GaAl3N4 (Pmn21), S on N's site, in the growth that favours it most by ML-r²SCAN with HSE06 band edges (remark: further charges may be stable) -> formation energy with Fermi level at valence band top (charge +1) -0.55 eV
Sr3Ga2As4 (C2/c), Si on Ga's site, in the growth that favours it most by ML-r²SCAN with HSE06 band edges (remark: further charges may be stable) -> formation energy with Fermi level at valence band top (charge +1) 0.00 eV